Predictions of a model fitted to DFT for real and hypothetical materials (not calculations):

B–C–H glass (27 at.% B, 63 at.% C and 10 at.% H, 3.063 g/cc) / ML-r2SCAN+rVV10 (remark: a learned potential made the glass) / Young's modulus E: 617 GPa
Na3SbTe3 (R3c) / ML-r2SCAN+rVV10, without spin-orbit coupling, over all directions / m_e*: 0.58 mₑ
tetragonal Tl2HCl4F (I4/mcm, No. 140) / ML-r2SCAN+rVV10 / predicted bandgap: 3.58 eV
Ga0.68Al0.23Ge0.09O1.545 glass / ML-r2SCAN with HSE06's shift (remark: a learned potential made the glass; this method failed a lab check) / predicted Tauc optical gap: 3.69 eV
orthorhombic CuHoS2 (Pnma, No. 62), Cr_Ho / ML-DD-RSH-CAM (remark: further charges may be stable; 4f levels left out) / (-/0) CTL above the VBM: 1.22 eV
SrZn2 (Imma), neutral Zn vacancy, Zn-rich / ML-r²SCAN / defect formation energy: 0.80 eV
La2Co2In2C (C2/m) / ML-r²SCAN / ΔH_f: -0.31 eV per atom
triclinic V2O5 (P1, No. 1) / ML-r2SCAN+rVV10 / B_0: 50.6 GPa